Q: What does ML-DFT-r2SCAN give for a neutral Sr vacancy in Sr2IrO4 (distrontium iridium tetroxide) (I41/acd) (Sr-rich)?
A: The E_f is 6.01 eV.

Q: What does ML-r2SCAN+rVV10 give for a neutral Sn vacancy in Ca6V4SnO17 (P-3m1) (Sn-rich)?
A: The E_f is 1.11 eV.